glassy Zr0.55Ti0.3Ta0.15O2.075 was studied in ML-r²SCAN+rVV10 (remark: a learned potential made the glass), where its energy of formation from the elements equals -3.46 eV/atom.